Estimates from a network trained on simulations for known or invented materials (not calculations):

We ran ML-DFT (r2SCAN) on ZrO$_2$ with a Mg$_3$Si overlayer (remark: a learned potential made the glass; this method failed a lab check) and found that its effective work function is 3.49 eV.

When Cu$_2$GeTe$_3$ (Cc, #9) is calculated with ML-DFT (r2SCAN), the estimated band gap is 0.00 eV.

When amorphous La42Bi39Ta19 oxide is calculated with ML-r2SCAN+rVV10 (remark: a learned potential made the glass), the formation energy is -2.75 eV/atom.

We ran ML-RPBE on the (001) facet of FeTa$_2$B$_2$ (Fddd, #70) and found that its adsorption energy of O by RPBE is -1.84 eV.

We ran ML-DFT (r2SCAN) on ZrHfCa$_4$O$_8$ (Pbam, #55) and found that its electronic permittivity is 3.67.

When LiSeO3 (Pccn) is calculated with ML-DFT (r2SCAN), the formation energy is -1.23 eV/atom.

When tetragonal TaMoN(001) grown on rhombohedral CsICl$_2$(01$\bar{1}$2) is calculated with ML-r2SCAN+rVV10 (remark: this method failed a lab check), the work of separation is 1.02 J/m².

When TaBiCaO$_4$F$_2$ (Pc, #7) is calculated with ML-G0W0 with spin-orbit coupling, the estimated band gap is 5.30 eV.